According to ML-DFT (r2SCAN), Ga dissolved in Cu at 800 K has a free energy of segregation to grain boundaries of -0.2 eV.
At the ML-hybrid DFT (HSE06) level, amorphous tantalum magnesium oxynitride (Mg/(Ta+Mg) = 0.42, N/(N+O) = 0.35) (remark: a learned potential made the glass) shows an estimated gap with tail states of 3.5 eV.
At the ML-r2SCAN with HSE06 band edges level, W_Zr in triclinic Li2ZrB8WO7 (#2) (in the growth that favours it most) (remark: further charges may be stable) shows a formation energy with Fermi level in mid gap of 1.1 eV.
At the ML-DFT (r2SCAN) level, K3GdSb2O6 (P-3m1) shows a mean electron mass of 0.8 electron masses.